Surrogate-model predictions

P6/mmm LaZn5(10-10) on P-3m1 Er2O2Se(0001) was studied in surrogate r²SCAN+rVV10 (remark: this method failed a lab check: work of separation), where its W_sep equals 1.3 J/m^2.
Within surrogate r²SCAN+rVV10, Pt3Sn(111) bonded to N-terminated Ti3AlN(001) (antiperovskite type) (remark: this method has passed no lab check, and failed one on pairs that react) is found to have a W_sep of 3.4 J/m^2.
Ta2B(001) [I4/mcm] on top of SrZn2As2(10-11) [P-3m1] was studied in surrogate r²SCAN+rVV10 (remark: this method failed a lab check: work of separation), where its W_sep equals 2 J/m^2.
Within surrogate r²SCAN+rVV10, Ni2Ge(100) [Pnma] on top of Ir3Ge7(110) [Im-3m] is found to have a W_sep of 2.3 J/m^2.
PdGe(111) [Pnma] on top of SrPd5(11-21) [P6/mmm] was studied in surrogate r²SCAN+rVV10, where its W_sep equals 3.1 J/m^2.
Within surrogate r²SCAN+rVV10, Pt3Sn(111) bonded to ZrC(001) (rock salt type) (remark: this method has passed no lab check, and failed one on pairs that react) is found to have a W_sep of 2.6 J/m^2.
Within surrogate r²SCAN+rVV10, TmTl(110) [Pm-3m] on top of YTaO4(001) [P2/c] (remark: this method failed a lab check: work of separation) is found to have a W_sep of 1.6 J/m^2.
YNi2(111) [Fd-3m] on top of TaRuSb(110) [F-43m] was studied in surrogate r²SCAN+rVV10 (remark: this method failed a lab check: work of separation), where its W_sep equals 3.2 J/m^2.
Within surrogate r²SCAN+rVV10, HfO2(001) [P42/nmc] on top of HfGeO4(001) [I41/a] is found to have a W_sep of 2.3 J/m^2.
Within surrogate r²SCAN+rVV10, Y(0001) bonded to WO3(001) (monoclinic tungsten trioxide type) (remark: this method failed a lab check: a work of adhesion's change between two substrates) is found to have a W_sep of 3.8 J/m^2.
Within surrogate r²SCAN+rVV10, Co(0001) on Ta2C(0001) (anti-CdI2 structure) (remark: this method has passed no lab check, and failed one on pairs that react) is found to have a W_sep of 5.6 J/m^2.
PtCoO2(0001) [R-3m] on top of YbHg(110) [Pm-3m] was studied in surrogate r²SCAN+rVV10, where its W_sep equals 4.4 J/m^2.
Ca(001) bonded to MoN(0001) (δ-MoN type) was studied in surrogate r²SCAN+rVV10 (remark: this method has passed no lab check, and failed one on pairs that react), where its W_sep equals 3 J/m^2.
Sc2C(0001) [P-3m1] on top of CuAu3(100) [Pm-3m] was studied in surrogate r²SCAN+rVV10, where its W_sep equals 3.6 J/m^2.
HfZrO4(001) [P-1] [baddeleyite (001)] on top of MgSiN2(010) [Pna21] was studied in surrogate r²SCAN+rVV10, where its W_sep equals 3.2 J/m^2.
Pca21 PtGeSe(010) on I-42m Cu2CdSiTe4(001) was studied in surrogate r²SCAN+rVV10, where its W_sep equals 0.8 J/m^2.
Within surrogate r²SCAN+rVV10, WN(0001) [P-6m2] on top of YGa2(0001) [P6/mmm] is found to have a W_sep of 5.5 J/m^2.
Within surrogate r²SCAN+rVV10, Ti(0001) [P63/mmc] on top of TiO2(110) [P42/mnm] (remark: this method failed a lab check: work of separation) is found to have a W_sep of 3.8 J/m^2.
Within surrogate r²SCAN+rVV10, Pt2Si(100) [I4/mmm] on top of NbAu2(10-10) [P6/mmm] is found to have a W_sep of 4 J/m^2.
Within surrogate r²SCAN+rVV10, Ta2C(0001) [P-3m1] on top of Na2PtO2(010) [Immm] (remark: this method failed a lab check: work of separation) is found to have a W_sep of 2 J/m^2.
MoP(0001) [P-6m2] on top of ZrN(100) [Fm-3m] was studied in surrogate r²SCAN+rVV10, where its W_sep equals 3.1 J/m^2.
Within surrogate r²SCAN+rVV10, YGa2(0001) [P6/mmm] on top of ScS(100) [Fm-3m] is found to have a W_sep of 1.4 J/m^2.
SrZn2As2(10-11) [P-3m1] on top of KAuO2(010) [Pmmm] was studied in surrogate r²SCAN+rVV10, where its W_sep equals 0.2 J/m^2.
Nb3Te4(10-10) [P63/m] on top of CaMoO4(001) [I41/a] was studied in surrogate r²SCAN+rVV10 (remark: this method failed a lab check: work of separation), where its W_sep equals 1 J/m^2.